Crystal; Symmetry; Method; ρλ along the worst axis [×10⁻¹⁶ Ω m²]
Sn4AsS2Se; P2/m; ML-r2SCAN+rVV10; 23.7
LaScFeAg7B2; Cmcm, #63; ML-r2SCAN meta-GGA; 36.5
CeRu4Sn6; R-3, #148; ML-r2SCAN meta-GGA; 83
Sr6AgGe2; I4/mcm; ML-r2SCAN meta-GGA; 91
Cr3Ni13; Amm2, #38; ML-r2SCAN meta-GGA; 16.6
La3YAu4; P4/mmm, #123; ML-r2SCAN meta-GGA; 16.6
Al10Ce6C; P-31m, #162; ML-r2SCAN meta-GGA; 40.4
TaP; Pnma, #62; ML-r2SCAN meta-GGA; 27.3
Ni3PdSi4; P4/mmm, #123; ML-r2SCAN meta-GGA; 18.2
Ba16Al21Ge3Sb24; Pmmm, #47; ML-r2SCAN meta-GGA; 467
CaMg6Ga6; Immm, #71; ML-r2SCAN meta-GGA; 17.8
Ti2NbFe8O; R3m; ML-r2SCAN meta-GGA; 20.5
VZr3C4; P63/mmc; ML-r2SCAN meta-GGA; 36.1
TcSb2; Pnnm, #58; ML-r2SCAN meta-GGA; 56
Y2Co12Al7; P-3, #147; ML-r2SCAN meta-GGA; 26.0
Ca2Mg2Au; Immm, #71; ML-r2SCAN meta-GGA; 20.2